ML estimates for materials that may not exist (not simulated directly).

Calculations on amorphous Lu2Hf2O7 on GaN with ML-r2SCAN with hybrid band edges (remark: a learned potential made the glass; this method failed a lab check) yield a conduction band offset (barrier for electrons) of 1.71 eV.

With ML-r2SCAN+rVV10, we obtain for C10H10I4OTi2 [P21/c] a hole effective mass m_p* of 4.1 m0.